crystal & space group & method & electron effective mass [mₑ] \\
\hline
BaTlAtS6O8 & P-1 & ML-DFT-r2SCAN & 3.6 \\